# Estimates from a network trained on simulations for real and hypothetical materials

Ag₃LaSr₆Y₂ (P4₂/mcm) by ML-r²SCAN => estimated VBM–CBM gap 0.00 eV
Cs₂F₆GaTl (R-3m), at 300 K by ML-r²SCAN => lattice contribution to thermal conductivity in the isotopically pure limit 0.63 W/m-K
BiMgO₆VZn (C2/m) by ML-HSE06 => estimated VBM–CBM gap 4.14 eV
Ba2SrTi2O7 (R-3m) by ML-r²SCAN => electron band mass 1.09 m_0
ZrO₂/AuIr interface by ML-r²SCAN (remark: a learned potential made the glass; this method failed a lab check) => effective work function 4.80 eV
AsBiGa₃S₃Se₃ (P2₁/m) by ML-r2SCAN+rVV10 => average linear thermal expansion coefficient at room temperature 11.1 ×10⁻⁶ K⁻¹
amorphous Al47Ta22Hf19Sc12 oxide by ML-r2SCAN with HSE06's shift (remark: a learned potential made the glass; this method failed a lab check) => estimated optical band gap E_g from the Tauc plot 5.09 eV
amorphous C₄₆H₃₉Sn₁₁Mo₄ (2.228 g/cc) by ML-r2SCAN+rVV10 (remark: a learned potential made the glass) => E 145 GPa